Machine-learning estimates, not calculations

HfSiO4 in I41/amd, C on Hf's site next to Zn on Hf's site; ML-predicted DFT-HSE06; E_b (C_{Hf}^0 + Zn_{Hf}^0 → (C_{Hf}–Zn_{Hf})^0, energy cost of separating the pair): 1.23 eV
yttrium oxide Y2O3 in Ia-3, No. 206, migration of the As_{O}–V_{O} pair, bixbyite, q = -1; ML-predicted DFT-r2SCAN; migration barrier: 2.59 eV
m-HfO2, Na_{Hf}–Ti_{Hf} center; ML-DFT-HSE06; E_b (Na_{Hf}^-1 + Ti_{Hf}^0 → (Na_{Hf}–Ti_{Hf})^-1, energy cost of separating the pair): 0.54 eV
wurtzite ZnO in P63mc, Li on Zn's site next to Zr on Zn's site; ML-estimated DFT-HSE06; E_b (neutral pair from neutral constituents, energy cost of separating the pair): 3.51 eV
quartz (SiO2) in P3221, No. 154, Y_{Si}–Cu_{i} center; ML-DFT-HSE06 (remark: shallow levels aren't counted); (+1/0) CTL above the VBM: 2.63 eV
LaAlO3 in R-3c, Br migration by the interstitial mechanism, rhombohedral, charge -1; ML-predicted DFT-r2SCAN; migration barrier: 1.21 eV
2H-MoS2, Cl_{S}–Co_{i} center; ML-predicted DFT-HSE06 (remark: shallow levels aren't counted); donor ionization energy (+1/0): 0.5 eV
sinoite (Si2N2O), K_{Si}–O_{N} center; estimated DFT-HSE06 (remark: shallow levels aren't counted); (-2/-3) CTL above the VBM: 6.54 eV
h-BN in P63/mmc, No. 194, Y_{B}–Be_{i} center; ML-DFT-HSE06; E_b (Y_{B}^-1 + Be_{i}^0 → (Y_{B}–Be_{i})^-1, energy cost of separating the pair): 1.46 eV
zinc-blende SiGe in F-43m, Pt on Ge's site next to Sn on Si's site, an ordered alloy; ML-predicted DFT-HSE06 (remark: shallow levels aren't counted); (-1/-2) CTL above the VBM: 1.08 eV
α-Al2O3 in R-3c, No. 167, K_{Al}–K_{i} center; ML-estimated DFT-HSE06; E_b (Fermi level at the valence band maximum, energy cost of separating the pair): -0.07 eV
gallium nitride GaN, Mn_{Ga}–Na_{i} center; estimated DFT-HSE06; E_b (Mn_{Ga}^+1 + Na_{i}^+1 → (Mn_{Ga}–Na_{i})^+2, energy cost of separating the pair): -0.22 eV